Machine-learning estimates, not calculations

Bi4Se3 (0001)/aluminum phosphide (111)A interface by ML-estimated r2SCAN+rVV10 (remark: this method failed a lab check: work of separation) → work of separation 1.21 J m⁻²
Ta2Te3 (20-1)/hexagonal cobalt (10-11) interface by ML-estimated r2SCAN+rVV10 → work of separation 1.15 J m⁻²
titanium disilicide (001) (Cmcm)/LaRh (001) interface by ML-estimated r2SCAN+rVV10 → work of separation 2.64 J m⁻²
titanium nitride (001)/MnP-type nickel monosilicide (011) interface by ML-estimated r2SCAN+rVV10 (remark: this method has passed no lab check, and failed one on pairs that react) → work of separation 1.74 J m⁻²
aluminum diboride (10-11)/BaPd (010) interface by ML-estimated r2SCAN+rVV10 → work of separation 1.37 J m⁻²
TiIr3 (100)/barium iodide (100) interface by ML-estimated r2SCAN+rVV10 (remark: this method failed a lab check: work of separation) → work of separation 0.99 J m⁻²
Pm-3m TmIn3(100) on P63/mmc Zn(0001) by ML-estimated r2SCAN+rVV10 → work of separation 1.62 J m⁻²
calcium (111)/TiO2-terminated cubic perovskite-type strontium titanate (001) interface by ML-estimated r2SCAN+rVV10 (remark: this method failed a lab check: a work of adhesion's change between two substrates) → work of separation 2.44 J m⁻²
cerium (001)/titanium disilicide (001) (C54 type) interface by ML-estimated r2SCAN+rVV10 (remark: this method has passed no lab check, and failed one on pairs that react) → work of separation 2.59 J m⁻²
dimolybdenum carbide (101)/manganese bismuth (10-10) interface by ML-estimated r2SCAN+rVV10 → work of separation 2.56 J m⁻²
magnesium antimonate (100)/Ca4Sb2O (001) interface by ML-estimated r2SCAN+rVV10 → work of separation 1.23 J m⁻²
iridium (111)/valentinite-type antimony trioxide (100) interface by ML-estimated r2SCAN+rVV10 (remark: this method failed a lab check: a work of adhesion's change between two substrates) → work of separation 0.77 J m⁻²
neodymium hexaboride (111)/tantalum nitride (10-11) (P-6m2) interface by ML-estimated r2SCAN+rVV10 → work of separation 3.01 J m⁻²
NdGa2 (0001)/Ta2Te3 (20-1) interface by ML-estimated r2SCAN+rVV10 → work of separation 1.53 J m⁻²
Co2MnSi (111)/lead iodide (0001) [4H polytype] interface by ML-estimated r2SCAN+rVV10 (remark: this method failed a lab check: work of separation) → work of separation 1.03 J m⁻²
Pm-3m Sr3SnO(110) on P63/mmc Mo2GaC(0001) by ML-estimated r2SCAN+rVV10 → work of separation 1.64 J m⁻²
zirconium dihydride (101)/tantalum trisulfide (10-1) interface by ML-estimated r2SCAN+rVV10 → work of separation 1.07 J m⁻²
cadmium (0001)/antifluorite-type sodium oxide (110) interface by ML-estimated r2SCAN+rVV10 (remark: this method failed a lab check: a work of adhesion's change between two substrates) → work of separation 0.78 J m⁻²
calcium (110)/neodymium disulfide (100) interface by ML-estimated r2SCAN+rVV10 (remark: this method failed a lab check: work of separation) → work of separation 1.38 J m⁻²
strontium yttrium oxide (001)/red lead (100) interface by ML-estimated r2SCAN+rVV10 → work of separation 1.67 J m⁻²
R-3m CuGaO2(01-12) on Fm-3m MgSe(100) by ML-estimated r2SCAN+rVV10 → work of separation 0.65 J m⁻²
Nb3Si2 (111)/ScPdSb (110) interface by ML-estimated r2SCAN+rVV10 (remark: this method failed a lab check: work of separation) → work of separation 2.56 J m⁻²
LaPt2 (111)/iridium monosilicide (010) interface by ML-estimated r2SCAN+rVV10 → work of separation 3.33 J m⁻²
TaMoN (001)/manganese dioxide (100) interface by ML-estimated r2SCAN+rVV10 (remark: this method failed a lab check: work of separation) → work of separation 2.28 J m⁻²